Surrogate-model predictions

Formula; Space group; Case; Theory; Remark; Result
h-BN; P63/mmc; interstitial H next to interstitial Ni; estimated HSE06; shallow levels aren't counted; (2+/1+) double donor level below the conduction band 5.11 eV
o-hafnia; Pca21; defect pair of a Sc dopant on a Hf site and a Sn dopant on a Hf site; ML-estimated HSE06; shallow levels aren't counted; (1+/0) donor level above the valence band 0.55 eV
wurtzite zinc(II) oxide; -; defect pair of a B dopant on a Zn site and an O-site vacancy; ML-HSE06; shallow levels aren't counted; (3+/1+) transition level above the valence band 1.71 eV
wurtzite gallium(III) nitride; -; defect pair of a Zn dopant on a Ga site and the vanadium interstitial; ML-predicted HSE06; -; binding energy Eb (Zn_{Ga}′ + vanadium_{i}^{••} → (Zn_{Ga}-vanadium_{i})^{•}, positive if bound) 1.47 eV